Estimates, from a fitted model

For each compound: ML-estimated heat of formation [eV/atom]; ML-estimated Debye temperature [kelvins]; ML-estimated modulus of elasticity [GPa]; ML-estimated atomic volume [Å³]
copper germanide (CuGe$_{4}$) = 0.04 320 100 18.31
silver cerium fluoride (AgCeF$_{4}$) (space group P$\bar{6}$) = -3.36 290 75 14.50
ScAlPd$_{2}$ intermetallic = -0.94 280 120 15.90
Rb$_{2}$RePtNCl$_{10}$ = -1.02 140 16 27.3
sodium arsenide (NaAs) (space group P2$_{1}$/c) = -0.40 240 34 24.3
rhodium sulfide (RhS) (space group P6/mmm) = -0.45 390 160 14.69
Mo$_{1.08}$Pt$_{1.92}$ intermetallic = -0.30 370 360 14.96
Bi$_{2}$Te$_{1.7649}$O$_{0.0735}$S$_{1.1306}$I$_{0.01}$ = -0.25 160 47 30.4
Y$_{2}$O$_{2}$N$_{2}$ = -2.48 480 190 12.88
IS$_{5}$ = 0.01 150 14 28.8
palladium chloride (PdCl$_{4}$) (space group Fdd2) = -0.40 170 21 24.2
strontium samarium silver antimonide (SrSmAgSb$_{2}$) = -0.97 220 71 29.0
BrGa$_{2}$ = -0.56 190 35 25.6
Se$_{0.91}$Te$_{0.09}$ (space group P3$_{1}$21) = 0.00 160 32 27.2
barium bismuth oxide (BaBi$_{2}$O$_{4}$) = -1.80 180 46 19.15
strontium indium oxide (Sr$_{3}$In$_{2}$O$_{6}$) = -2.53 340 110 15.54
Pr7Sn2 = -0.50 180 59 31.6
La3ONTe2 = -2.34 210 73 26.4
H$_{9}$SeCl$_{2}$N$_{7}$ = 0.02 260 16 11.05
cesium gadolinium fluoride (Cs$_{3}$Gd$_{2}$F$_{9}$) = -3.78 210 39 20.3
Nb$_{2}$Mo intermetallic = -0.09 340 160 17.08
In$_{6}$Rh$_{23}$ intermetallic = -0.16 310 220 14.99
C$_{6}$S$_{2}$Cl$_{4}$ = 0.02 190 12 18.56
K2FeSnSe4 = -0.86 170 27 29.5
Cu$_{3}$WS$_{3}$O$_{15}$ = -1.46 370 77 12.18
magnesium copper fluoride (MgCu$_{2}$F$_{6}$) = -2.54 430 90 11.36
Ag$_{10}$Zr$_{7}$ intermetallic = -0.12 280 120 19.10
Na$_{2}$H$_{2}$SO$_{5}$ = -1.72 390 40 11.37
AlGeBr$_{5}$ = -1.03 130 14 32.9
TbOF = -4.21 410 180 13.45
ZnSnBr4 = -0.94 140 21 31.5
calcium antimonide (CaSb) = -1.03 250 58 31.5